Estimated by a model fitted to DFT

At the surrogate HSE06 level, the Pd-In pair ($\mathrm{Pd_{Si}}$–$\mathrm{In_{Si}}$) in Si shows a binding energy (positive means attraction) for $\mathrm{In_{Si}}$′ + $\mathrm{Pd_{Si}}^{×}$ → ($\mathrm{In_{Si}}$–$\mathrm{Pd_{Si}}$)′ of 0.59 eV.

At the surrogate r2SCAN level, migration of the $\mathrm{Ti_{C}}$–$\mathrm{V_{C}}$ pair in 3C-SiC (q=-4) shows a migration barrier of 4.33 eV.

At the ML-predicted r2SCAN level, Hf migration by the interstitial mechanism in Sc2O3 (Ia-3) (bixbyite, charge +4) shows a migration barrier of 2.24 eV.

At the surrogate HSE06 level, diffusion of interstitial La in ordered zinc-blende SiGe (q=+3) shows a migration barrier of 1.7 eV.

At the surrogate HSE06 level, Co migration by the interstitial mechanism in Y2O3 (Ia-3) (bixbyite, charge -1) shows a migration barrier of 1.01 eV.

At the ML-estimated HSE06 level, Mn migration by the interstitial mechanism in TiO2 (P42/mnm) (rutile, charge +2) shows a migration barrier of 0.87 eV.

According to estimated HSE06, diffusion of interstitial As in garnet Al$_{5}$Y$_{3}$O$_{12}$ (q=+5) has a migration barrier of 1.74 eV.

At the ML-predicted HSE06 level, the complex formed by oxygen at an interstitial site and a substitutional bromine impurity at the arsenic site in GaAs (remark: shallow levels aren't counted) shows a charge-state transition level (+2/0) referenced to the VBM of 0.99 eV.

According to ML-HSE06, the F-Te pair ($\mathrm{F_{i}}$–$\mathrm{Te_{Ge}}$) in Ge has a binding energy (positive means attraction) for Fermi level in the middle of the gap of 0.79 eV.

At the ML-r2SCAN level, diffusion of interstitial Ta in ZnTe (q=+3) shows a migration barrier of 1.44 eV.

At the estimated HSE06 level, the Fe-Ga pair ($\mathrm{Fe_{i}}$–$\mathrm{Ga_{Si}}$) in β-Si$_{3}$N$_{4}$ shows a binding energy (positive means attraction) for Fermi level in the middle of the gap of 0.87 eV.

At the ML-estimated HSE06 level, the Sn-Nb pair ($\mathrm{Sn_{In}}$–$\mathrm{Nb_{In}}$) in CuAu-I ordered GaInAs$_{2}$ (ordered alloy structure) shows a binding energy (positive means attraction) for Fermi level at the conduction band minimum of 0.04 eV.

At the ML-estimated HSE06 level, the Ti-Sb pair ($\mathrm{Ti_{Al}}$–$\mathrm{Sb_{Al}}$) in AlN (remark: shallow levels aren't counted) shows a charge-state transition level (+3/+2) referenced to the VBM of 2.38 eV.

At the ML-HSE06 level, the Fe-Fe pair ($\mathrm{Fe_{Zn}}$–$\mathrm{Fe_{Ga}}$) in ZnGaInO$_{4}$ (P2/m, monoclinic) (ordered alloy structure) (remark: shallow levels aren't counted) shows a charge-state transition level (+1/0) referenced to the VBM of 2.23 eV.

At the ML-estimated HSE06 level, the Mn-Sn pair ($\mathrm{Mn_{i}}$–$\mathrm{Sn_{Hf}}$) in monoclinic HfO$_{2}$ (P2$_{1}$/c, monoclinic) (remark: shallow levels aren't counted) shows a charge-state transition level (+2/+1) referenced to the VBM of 2.74 eV.

According to estimated r2SCAN, diffusion of interstitial H in β-Ga$_{2}$O$_{3}$ (q=-1) has a migration barrier of 0.99 eV.

At the ML-estimated HSE06 level, As on C's site next to interstitial Na in C (Fd-3m) (remark: shallow levels aren't counted) shows a charge-state transition level (+1/0) referenced to the VBM of 4.05 eV.

According to surrogate r2SCAN, migration of the $\mathrm{Lu_{Ti}}$–$\mathrm{V_{Ti}}$ pair in rock-salt TiC has a migration barrier of 5.21 eV.

At the estimated HSE06 level, diffusion of interstitial S in tetragonal SnO (q=-2) shows a migration barrier of 0.44 eV.

According to estimated HSE06, the F-vacancy pair ($\mathrm{F_{i}}$–$\mathrm{V_{Zn}}$) in ZnO has a binding energy (positive means attraction) for $\mathrm{V_{Zn}}^{×}$ + $\mathrm{F_{i}}$′ → ($\mathrm{V_{Zn}}$–$\mathrm{F_{i}}$)′ of 1.76 eV.

According to ML-estimated HSE06, the O-H pair ($\mathrm{O_{i}}$–$\mathrm{H_{i}}$) in GaSb has a binding energy (positive means attraction) for neutral defects of 0.38 eV.

According to estimated HSE06, interstitial H next to interstitial N in MgO (Fm-3m) has a binding energy (positive means attraction) for Fermi level at the valence band maximum of -0.72 eV.

At the estimated HSE06 level, the Si-Be pair ($\mathrm{Si_{P}}$–$\mathrm{Be_{Ga}}$) in GaP shows a binding energy (positive means attraction) for Fermi level in the middle of the gap of -0.53 eV.

According to ML-predicted HSE06, the Nb-Cl pair ($\mathrm{Nb_{In}}$–$\mathrm{Cl_{P}}$) in InP (remark: shallow levels aren't counted) has a charge-state transition level (+1/0) referenced to the VBM of 1.14 eV.